Output of a DFT surrogate (not calculations):

ML-r2SCAN+rVV10 with HSE06 band edges run on ZnF2 (110)/Pb (111) interface finished: n-type SBH = 0.63 eV
ML-r2SCAN+rVV10 with HSE06 band edges run on CaCO3 (10−14)/Os (0001) interface finished: n-type SBH = 3.86 eV
ML-r2SCAN+rVV10 with HSE06 band edges run on CeO2 (111)/Ag (111) interface finished: n-type SBH = 0.84 eV
ML-r2SCAN+rVV10 with HSE06 band edges run on KCl (110)/W (110) interface finished: n-type SBH = 2.09 eV